Surrogate-model predictions

P63/mmc Cd(0001) deposited on P-6m2 MoP(0001); ML-estimated r²SCAN+rVV10; work of separation per unit area: 2.63 J/m2